Estimated by a model fitted to DFT

At the estimated r2SCAN+rVV10 level, orthorhombic copper germanium telluride (010) with a pyrite-type palladium diarsenide (100) overlayer shows a work of separation of 0.76 J/m².
At the estimated r2SCAN+rVV10 level, tetragonal silver aluminum selenide (101) with a monoclinic zirconium tritelluride (001) overlayer (remark: this method failed a lab check: work of separation) shows a work of separation of 0.31 J/m².
At the estimated r2SCAN+rVV10 level, cubic germanium telluride (110) with a cubic LaRu₂(110) overlayer (remark: this method failed a lab check: work of separation) shows a work of separation of 2.7 J/m².
At the estimated r2SCAN+rVV10 level, tetragonal Sr₂Nb₅O₉(001) with a cubic Co₂MnGa(110) overlayer shows a work of separation of 1.81 J/m².
According to estimated r2SCAN+rVV10, P63/mmc Cr2AlC(0001) on I4122 CdAs2(110) (remark: this method failed a lab check: work of separation) has a work of separation of 3.01 J/m².
At the estimated r2SCAN+rVV10 level, hexagonal technetium(0001) with a bcc molybdenum(110) overlayer shows a work of separation of 5.35 J/m².
At the estimated r2SCAN+rVV10 level, rhombohedral RbHoSe₂(101̄4) with a δ-NbN(100) overlayer (remark: this method failed a lab check: work of separation) shows a work of separation of 0.83 J/m².
At the estimated r2SCAN+rVV10 level, Pbcn V2C(110) on Fm-3m YN(100) (remark: this method failed a lab check: work of separation) shows a work of separation of 2.35 J/m².
At the estimated r2SCAN+rVV10 level, A15 Nb₃Au(100) with a cubic YZn(110) overlayer shows a work of separation of 3.32 J/m².
At the estimated r2SCAN+rVV10 level, cubic cadmium sulfide (100) with a tetragonal TiAlN₂(110) [rock salt (100)] overlayer (remark: this method failed a lab check: work of separation) shows a work of separation of 1.08 J/m².
According to estimated r2SCAN+rVV10, P6/mmm NbB2(10-11) on R-3c LaCuO3(11-20) has a work of separation of 3.1 J/m².
According to estimated r2SCAN+rVV10, cubic lanthanum monoselenide (100) with a Td-WTe₂(001) overlayer has a work of separation of 0.98 J/m².